Machine-learning estimates, not calculations

[ML-estimated HSE06] sapphire (Al2O3), C on Al's site next to interstitial Li: energy lowering upon pairing, C_Al(-3) + Li_i(-1) → C_Al–Li_i(-4) = 4.29 eV
[surrogate HSE06] 4H-SiC, Sc in place of one C atom beside substitutional P on the C sublattice (remark: shallow levels aren't counted): +1/0 charge-state transition energy above the VBM = 1.39 eV
[ML-predicted HSE06] HfO2 [Pca21], complex of a vacancy on the O site and interstitial Cu: neutral complex dissociation energy = 1.63 eV
[ML-estimated HSE06] monoclinic ZrO2, nearest-neighbor pair of sodium replacing a zirconium atom and substitutional hafnium on the zirconium sublattice (remark: shallow levels aren't counted): +1/-1 thermodynamic level (from VBM) = 0.71 eV
[estimated HSE06] β-Ga2O3, N_i-O_i complex: neutral-state association energy = 0.65 eV
[ML-HSE06] cubic In2O3, nearest-neighbor pair of Zr substituting for In and a Na atom occupying an In site: binding energy for Na_In(+1) + Zr_In(+1) → Na_In–Zr_In(+2) = 0 eV
[ML-estimated HSE06] wurtzite GaN [P63mc], single Te atom replacing N and an extra Ni atom between lattice sites on neighbouring sites: binding energy of the complex formed via Te_N(+1) + Ni_i(+1) → Te_N–Ni_i(+2) = -0.33 eV
[ML-predicted HSE06] diamond cubic Si [Fd-3m], extra Li atom between lattice sites with a single Ta atom replacing Si as its nearest neighbour: neutral binding energy = 0.31 eV